GeWNi<sub>6</sub> (#25)
functional: ML-r²SCAN
absorption of a small sphere in water (700 to 1350 nm): 3.51 μm²/μm³

ThCoIn (P-62m)
functional: ML-r²SCAN
longitudinal sound speed: 3.83 km/s

PdTi<sub>16</sub>V<sub>7</sub>O<sub>40</sub> (#2), neutral vacancy on the oxygen sublattice, oxygen chemical potential at its upper limit
functional: ML-r²SCAN
change of net moment: 0.02 μB

LaRuPtAl<sub>2</sub> (#129)
functional: ML-r²SCAN
density: 8.43 g/cm³